Surrogate-model predictions

crystal; functional; remark; ideal work of separation (W_sep) [J m-2]
Nb2Se3(10-1) grown on ScPd3(110); ML-r²SCAN+rVV10; -; 1.61
FePt(100) grown on SrPd2(111); ML-r²SCAN+rVV10; -; 2.28
Fe3Al2Si4(010) grown on HfS3(001); ML-r²SCAN+rVV10; this method failed a lab check: work of separation; 1.73
ThN(111) grown on Ti2InN(10-10); ML-r²SCAN+rVV10; -; 2.02
Pbcn FeAl3Si2(110) on C2/c CaGa4O7(100); ML-r²SCAN+rVV10; this method failed a lab check: work of separation; 2.01
HfC(100) grown on SrMoO4(112); ML-r²SCAN+rVV10; this method failed a lab check: work of separation; 1.14
Zr5Te4(100) grown on MoO3(100); ML-r²SCAN+rVV10; this method failed a lab check: work of separation; 1.53
tetragonal ZrO2(101) grown on HgCdTe2(100) [zincblende (110)]; ML-r²SCAN+rVV10; -; 0.47
Fe3Al(100) grown on CuS2(100); ML-r²SCAN+rVV10; -; 3.99
NdHg(110) grown on KErTe2(10-14); ML-r²SCAN+rVV10; this method failed a lab check: work of separation; 1.06
MgPdF6(01-12) grown on SrTiN2(001); ML-r²SCAN+rVV10; -; 2.1
P4/mmm MnIr(101) on Cmce P(010); ML-r²SCAN+rVV10; this method failed a lab check: work of separation; 2.04